{"formula": "MgSb2", "sg": "I4/mcm", "case": "neutral Sb vacancy, Sb-rich", "xc": "ML-DFT (r2SCAN)", "formation energy [eV]": 0.7}